Properties predicted by machine learning for known or invented materials (not first-principles results):

With ML-r2SCAN+rVV10, we obtain for Mg₂ZrSnO₆ in R3, #146 a shear modulus G of 94 GPa.
With ML-LDA, we obtain for the (110) surface of Ba3Au5 in Cmcm an electron work function of 3.0 eV.
Calculations on BaGaThN₃ in C2/c, #15 with ML-r2SCAN, quasi-harmonic to first order yield a direction-averaged linear expansion coefficient αL(300 K) computed with the r2SCAN functional of 9 10⁻⁶/K.
With ML-r2SCAN+D4, we obtain for the (001) face of ScPS₃ in P2₁/m, #11 a VBM depth below vacuum of 6.2 eV.
With ML-r2SCAN+rVV10 with HSE06 band edges, we obtain for a bcc Ta (100)/orthorhombic SiSe₂ (100) Schottky contact (remark: this method failed a lab check) an n-type Schottky barrier of 1.4 eV.
Calculations on Zr₄AuTiN₂ in P6̄m2, #187 with ML-r2SCAN yield a plasma energy ħω_p of 2.8 eV.
With ML-r2SCAN, we obtain for PbBi₂Ta₂O₉ in Cmcm, #63 (evaluated at temperature T = 300 K) an isotopically pure lattice thermal conductivity of 1.5 W/(m·K).
Calculations on ordered IrGa₀.₅Al₀.₅ in P6₃/mmc, #194 with ML-r2SCAN yield a plasma energy ħω_p of 5.5 eV.
With ML-r2SCAN, we obtain for the (010) face of SrMg₇Zr₈Zn₆Fe₂ in Cmmm, #65 a surface energy σ of 0.9 J/m2.
Calculations on CoAl(110) on Ga2O3(010) (β-gallia structure) with ML-r2SCAN+rVV10 with HSE06 band edges yield an n-type Schottky barrier of 0.7 eV.
With ML-r2SCAN+rVV10, we obtain for a-AlCH (atomic ratio Al:C:H = 34:25:41, 1.929 g/cm3) (remark: a learned potential made the glass) a modulus of elasticity of 104 GPa.
With ML-r2SCAN+rVV10, we obtain for Zr₃As₄ in I4̄3d, #220 a heat of formation of -1.1 eV/atom.
Calculations on GaP0.375Sb0.625/In0.5Al0.375Ga0.125P on GaAs(001) with ML-HSE06+SOC (remark: this method failed a lab check) yield a VBO (GaP₀.₃₇₅Sb₀.₆₂₅ − In₀.₅Al₀.₃₇₅Ga₀.₁₂₅P) of 1.3 eV.
Calculations on V₈GaNi₇AsO₁₇ in C2/c, #15 with ML-r2SCAN yield a bulk modulus B of 194 GPa.
Calculations on the (101) face of TlRa₄InTa₂O₁₂ in I4₁/a, #88 with ML-r2SCAN yield a surface energy σ of 1.1 J/m2.
With ML-r2SCAN, we obtain for a-Ge–Ta–Sc–O–N (20.3 at.% Ge, 10.3 at.% Ta, 6.3 at.% Sc, 37.9 at.% O and 25.3 at.% N) (remark: a learned potential made the glass) an energy of formation per atom of -1.9 eV/atom.
Calculations on bilayer IrTiS4 with ML-r2SCAN+rVV10 (remark: this method failed a lab check) yield a separation energy per unit area of 0.37 J/m2.
Calculations on the 4H-SiC (0001)–ScNiSi interface with ML-r2SCAN with HSE06 band edges (remark: this method failed a lab check) yield an n-type Schottky barrier of 1.3 eV.
Calculations on Sr₀.₅Pb₀.₅TiO₃/KNb₀.₅Sb₀.₅O₃, coherently strained to (001)-oriented Ba₀.₅Sr₀.₅TiO₃ with an ML model of a dielectric-dependent hybrid+SOC (remark: this method failed a lab check) yield a CBO (KNb₀.₅Sb₀.₅O₃ − Sr₀.₅Pb₀.₅TiO₃) of 0.6 eV.
Calculations on the (0001) face of Ti₂RuGa₃ in P6₃/mmc, #194 with ML-r2SCAN yield a DFT-r2SCAN adsorption energy of atomic fluorine of -1.9 eV.
With ML-r2SCAN+rVV10, we obtain for NbTeF2 in P2/m a heat of formation of -2.2 eV/atom.
Calculations on Ba₃Ir₄Zn₂ in C2/m, #12 with ML-r2SCAN yield a shear modulus G of 26 GPa.
Calculations on the (10-10) surface of B4ZnAl5 in P-3m1 with ML-r2SCAN yield an electron work function of 4.1 eV.
With ML-r2SCAN, we obtain for AgNOF₂ in Pnma, #62 a clamped-ion permittivity ε∞ computed with the r2SCAN functional of 3.1.
With ML-HSE06, we obtain for Sc2Se2S in Pnma a predicted band-gap energy of 1.2 eV.
Calculations on the (111) face of BaLa₁₁Au in C2/m, #12 with ML-r2SCAN yield an electron work function of 2.8 eV.
Calculations on a-Ba–Nb–Ti–O (18.1 at.% Ba, 14.8 at.% Nb, 4.1 at.% Ti and 63.1 at.% O) with ML-r2SCAN with HSE06's shift (remark: a learned potential made the glass; this method failed a lab check) yield a predicted Tauc gap of 4.8 eV.
Calculations on Ca₁₀La₆Ce₄Co₅ in P4̄m2, #115 with ML-r2SCAN yield a predicted band-gap energy of 0.0 eV.
With ML-r2SCAN, we obtain for Mn₈BeB₁₅ in P1, #1 a predicted band-gap energy of 0.0 eV.
Calculations on β-(Al₀.₂₅Ga₀.₇₅)₂O₃/β-Al₀.₅In₀.₅GaO₃, coherently strained to (2̄01)-oriented β-Al₀.₂₅Ga₁.₇₅O₃ with an ML model of a dielectric-dependent hybrid+SOC (remark: this method failed a lab check) yield a VBO (β-Al₀.₅Ga₁.₅O₃ − β-Al₀.₅In₀.₅GaO₃) of -0.4 eV.
With ML-r2SCAN, we obtain for the Be₃Ru/a-ZrO₂ interface, with 4.5 interfacial O atoms per nm² (remark: a learned potential made the glass; this method failed a lab check) a metal gate effective work function of 3.8 eV.
With ML-r2SCAN+rVV10, we obtain for a-AgB (atomic ratio Ag:B = 49:51, 2.301 g/cm3) (remark: a learned potential made the glass) a ΔE_form of 0.3 eV/atom.